Neural-network predictions.

ML-DFT-r2SCAN run on cubic Ni₆OsZn (Fm3̄m) finished: plasma frequency = 4.09 eV